Surrogate-model predictions

surrogate r2SCAN+rVV10 predicts that the Fm-3m TaC(100)/Fd-3m YNi2(100) interface has an ideal work of separation (W_sep) of 2.93 J m-2. surrogate r2SCAN+rVV10 predicts that the Im-3m W(100)/I4/mcm CoSn2(100) interface has an ideal work of separation (W_sep) of 3.27 J m-2. surrogate r2SCAN+rVV10 predicts that the Pm-3m TmTl(110)/F-43m AlP(100) interface (remark: this method failed a lab check: work of separation) has an ideal work of separation (W_sep) of 1.94 J m-2. surrogate r2SCAN+rVV10 gives a film of W(110) on PbWO4(001) (scheelite structure) (remark: this method failed a lab check: a work of adhesion's change between two substrates) a separation work of 1.4 J m-2. surrogate r2SCAN+rVV10 predicts that the P6_3/mmc Mg(10-11)/P4_2/mnm Ti2N(111) interface has an ideal work of separation (W_sep) of 2.24 J m-2. surrogate r2SCAN+rVV10 gives the Fm-3m ThSe(100)/Fm-3m Pd(110) interface an ideal work of separation (W_sep) of 3.76 J m-2. surrogate r2SCAN+rVV10 predicts that the Fd-3m YRh2(100)/Fd-3m Si(110) interface (remark: this method failed a lab check: work of separation) has an ideal work of separation (W_sep) of 3.55 J m-2. surrogate r2SCAN+rVV10 predicts that the Pnnm CrB4(101)/Fm-3m YN(100) interface (remark: this method failed a lab check: work of separation) has an ideal work of separation (W_sep) of 1.66 J m-2. surrogate r2SCAN+rVV10 predicts that the R-3m RbHoS2(11-20)/P6_3/mmc InSe(0001) interface has an ideal work of separation (W_sep) of 0.26 J m-2. surrogate r2SCAN+rVV10 predicts that Pm-3m CoGa(110) on I4/mmm ZrAl3(101) has an ideal work of separation (W_sep) of 3.06 J m-2. surrogate r2SCAN+rVV10 gives the Im-3m Mo(110)/Fm-3m DyH2(110) interface an ideal work of separation (W_sep) of 2.52 J m-2. surrogate r2SCAN+rVV10 gives the Pnma Ni2Ge(100)/P4_2/mnm TaO2(110) interface an ideal work of separation (W_sep) of 1.55 J m-2. surrogate r2SCAN+rVV10 gives I4/mcm Ir3Si(101) on Pm-3m ZrRu(110) an ideal work of separation (W_sep) of 4.85 J m-2. surrogate r2SCAN+rVV10 gives the Cmcm BaPd(010)/I4/mcm W2B(101) interface an ideal work of separation (W_sep) of 1.86 J m-2. surrogate r2SCAN+rVV10 predicts that P63mc MoN(11-20) on C2/c SnNb2O6(100) (remark: this method failed a lab check: work of separation) has an ideal work of separation (W_sep) of 1.64 J m-2. surrogate r2SCAN+rVV10 predicts that the I4_1md NbP(103)/Pnma Ca2Si(100) interface (remark: this method failed a lab check: work of separation) has an ideal work of separation (W_sep) of 1.4 J m-2.